# A fitted model's guesses

Within ML-RPBE, a Cs3As2I9(0001) slab in P-3m1, #164 is found to have a RPBE E_ad(OOH) of 4.49 eV. Within an ML model of the study of adsorption in HSE06+D4 (starting from r2SCAN's structures), a Hf3MgMn10Ge10(100) slab in C2/m, #12 is found to have an E_ads(H) from HSE06+D4 of -0.90 eV. an Y2WGa(001) slab in P4/mmm, #123 was studied in ML-RPBE, where its E_ad of H using RPBE equals -0.57 eV. Within ML-DFT-r2SCAN, the (100) surface of CCo2 in Fd-3m is found to have an E_ad of H using r²SCAN of -0.58 eV. Within ML-RPBE, an YOs2Ni2(001) slab in I4/mmm, #139 is found to have an E_ad of N using RPBE of -0.70 eV. a Ti4Nb4Co4Si3(20-21) slab in P6/mmm, #191 was studied in ML-RPBE, where its E_ad of N using RPBE equals -2.34 eV. Within ML-BEEF-vdW, on RPBE's structures, the (221) surface of IrBe in Pm-3m is found to have an adsorption energy ΔE_O calculated with the BEEF-vdW functional of -0.51 eV. Within ML-RPBE, an InTi2Te4(10-1) slab in C2/m, #12 is found to have an E_ad of H using RPBE of 0.66 eV.